Output of a DFT surrogate for possibly hypothetical materials (not first-principles results).

We ran ML-DFT (r2SCAN) on the LaRh<sub>2</sub>/AlN(10-10) interface and found that its energy per unit interface area is 1.70 J/m^2.
When YCuAs2 (P4/nmm) is calculated with ML-PBEsol + spin-orbit coupling, the ρ(300 K) is 20.3 uOhm cm.
When Ge4 Ni1 Pt2 (R-3m, #166) is calculated with ML-DFT (r2SCAN), the free-carrier plasma frequency is 5.93 eV.
When Sc2MgZr3 (Cmcm) is calculated with ML-DFT (r2SCAN), the free-carrier plasma frequency is 2.36 eV.
When β-UO<sub>2</sub>(OH)<sub>2</sub> (calculated at 300 K) is calculated with ML-DFT (r2SCAN), the k<sub>L</sub> (no isotope scattering) is 3.5 W/(m K).
When Cs2TeSe4 (C2/m) (at 300 K) is calculated with ML-r2SCAN+rVV10, the k<sub>L</sub> (no isotope scattering) is 0.83 W/(m K).
We ran ML-DFT (r2SCAN) on largely disordered Zn<sub>3</sub>Ca/a-ZrO<sub>2</sub> (remark: a learned potential made the glass) and found that its work of separation with slabs frozen at the interface geometry is 2.61 J/m^2.
When a neutral Pd vacancy in Pd2Ge (P-62m) (Pd-rich) is calculated with ML-DFT (r2SCAN), the defect formation enthalpy ΔH<sub>f</sub> is 1.09 eV.
When Ca1 Co2 Ga2 In1 Sc2 (P4mm, #99) is calculated with ML-DFT (r2SCAN), the modulus of elasticity in shear is 43.7 GPa.
We ran ML-r2SCANh on Ge8 Hf7 O48 Ru1 Zn16 (Pmmn, #59) and found that its total (electronic + ionic) dielectric constant is 15.5.
We ran ML-DFT (r2SCAN) on the LaSi<sub>2</sub>/InAlAs<sub>2</sub>(110) interface and found that its energy per unit interface area is -0.11 J/m^2.
We ran ML-r2SCAN, without spin-orbit coupling, over all directions on Ba1 Ge3 O9 Ra2 (P1, #1) and found that its electron effective mass is 0.41 m_0.
When the (10-11) surface of Pd4Rb3 (P-3m1) is calculated with ML-BEEF-vdW, on RPBE's structures, the adsorption energy ΔE_H calculated with the BEEF-vdW functional is -0.39 eV.
When a neutral B vacancy in Sc3TlB5 (P-3m1) (B-rich) is calculated with ML-DFT (r2SCAN), the defect formation enthalpy ΔH<sub>f</sub> is 2.52 eV.
When SnAsSbSe glass (atomic ratio Sn:As:Sb:Se = 6:24:7:63) is calculated with ML-r2SCAN with HSE06's shift (remark: a learned potential made the glass; this method failed a lab check), the predicted optical gap E<sub>opt</sub> from Tauc extrapolation is 1.42 eV.
When Si<sub>Ga</sub> in As1 Ga2 P1 (R3m, #160) is calculated with ML-hybrid DFT (HSE06) (remark: further charges may be stable), the donor level (+/0) above E<sub>v</sub> is 1.85 eV.
When Be1 C2 Rh6 Si3(10-14) surface (R3m, #160) is calculated with ML-DFT (r2SCAN), the surface energy γ is 1.70 J/m^2.
When Al1 Mn1 Pt6 (P4/mmm, #123) is calculated with ML-DFT (r2SCAN), the free-carrier plasma frequency is 5.21 eV.
We ran ML-DFT (r2SCAN) on Fe8 Ni1 Rh3(113) surface (P4/mmm, #123) and found that its WF is 4.67 eV.
We ran ML-r2SCAN with HSE06's shift on amorphous Al62B32Ti6 oxide (remark: a learned potential made the glass; this method failed a lab check) and found that its predicted optical gap E<sub>opt</sub> from Tauc extrapolation is 4.30 eV.
When neutral V<sub>O</sub> in Be3 K1 Na1 O4 (P-1, #2) (O-rich) is calculated with ML-DFT (r2SCAN), the defect formation enthalpy ΔH<sub>f</sub> is 7.02 eV.
When Sr2ScInS5 (Cmc21) is calculated with ML-r2SCAN and r2SCAN+rVV10, the total (electronic + ionic) dielectric constant is 15.1.
When amorphous Sb40W32Ge28 oxide is calculated with ML-r2SCAN+rVV10 (remark: a learned potential made the glass), the density is 5.29 g/cm^3.
When Ba3 O15 Ta4 Ti1 (Pc, #7) is calculated with ML-DFT (r2SCAN), the effective mass of holes is 3.5 m_0.